Estimated by a model fitted to DFT

Compound  Symmetry  System  Method  Remark  Result
monoclinic HfO2  -  one Li atom in place of a host Hf atom with the Li-on-Hf substitution as its nearest neighbour  estimated HSE06  -  charge-conserving binding energy for Li_Hf(-2) + Li_Hf(-1) → Li_Hf–Li_Hf(-3) 1.02 eV
silicon  -  substitutional O on the Si site next to Au on the Si sublattice  ML-predicted HSE06  shallow levels aren't counted  transition level above valence band (0/-1) 0.79 eV
4H-SiC  -  complex of Ti substituting for Si and Zn in place of one Si atom  ML-HSE06  -  pair binding energy (Ti_Si(0) + Zn_Si(-1) → Ti_Si–Zn_Si(-1)) 0.17 eV
theta-Al2O3  -  single O interstitial and an extra Co atom between lattice sites on neighbouring sites  estimated HSE06  shallow levels aren't counted  thermodynamic 0/-1 level above the valence band 3.76 eV
quartz (SiO2)  P3221  nearest-neighbour configuration of an extra Cu atom between lattice sites and Mg on the Si sublattice  estimated HSE06  -  neutral complex dissociation energy 7.02 eV
monoclinic ZrO2  P21/c  Be_Zr-Nb_Zr pair  ML-HSE06  shallow levels aren't counted  location of ε(+2/+1) above the valence band edge 0.61 eV
cubic BN  -  interstitial Se in the -2 charge state  surrogate r2SCAN  -  long-range migration barrier 3.07 eV
diamond  -  first-neighbour pair formed by interstitial H and Bi substituting for C  ML-predicted HSE06  -  binding energy (positive if they attract) (Fermi level at mid-gap) 1.07 eV